# A fitted model's guesses for real and hypothetical materials

compound, space group, method, remark, predicted band gap [eV]
La4Al2O9, P21/c, ML-PBEsol, -, 4.1
MnNi4Al3, R-3m, ML-r2SCAN, -, 0.0
Rb3CeY2Te6, #12, ML-r2SCAN+rVV10, -, 1.0
TlGaCr2O8, P-3m1, ML-r2SCAN, -, 2.8
YPd6Zn6, #65, ML-r2SCAN, -, 0.0
In4SbTe3, I4/mmm, ML-r2SCAN+rVV10, -, 0.0
C14H13NO4S, #4, ML-r2SCAN+rVV10, -, 3.5
C6H6O2S, P21/c, ML-r2SCAN+rVV10, -, 3.1
KV3Sb5, P2/m, ML-r2SCAN+rVV10, -, 0.0
Os2TaAl, #123, ML-r2SCAN, -, 0.0
Se13H8BrNO3S, #2, ML-r2SCAN+rVV10, -, 1.7
Sr6TcFe2IrO14, #5, ML-r2SCAN+U, -, 0.2
Sr2Fe2O3S2, #139, ML-r2SCAN, -, 0.8
Sr5VN5, #57, ML-r2SCAN, -, 1.5
LaGd3S4, #47, ML-r2SCAN, -, 0.0
C18H15FO6, P-1, ML-r2SCAN+rVV10, -, 2.7
PtAl3Si6, #51, ML-r2SCAN, -, 0.0
PbGe3O8, P3221, ML-r2SCAN, -, 2.4
Ba2IrH5, #51, ML-r2SCAN, -, 0.7
Ca6Ni3Ge, #148, ML-r2SCAN, -, 0.0
Sn2MoS7, #7, ML-r2SCAN+rVV10, -, 0.8
Ca12Pd5In, #71, ML-r2SCAN, -, 0.0
ScTa6Cl18, #148, ML-r2SCAN, -, 0.3
Pr3GaO6, Cmc21, ML-optB86b-vdW, 4f levels left out, 3.7